| compound | theory | unrelaxed work of separation [J/m²] |
|---|---|---|
| monolayer MoSSe (S side down) on Hf(0001) | ML-r2SCAN+rVV10 | 3.3 |
| monolayer BiOBr/TiS2 | ML-r2SCAN+rVV10 | 0.2 |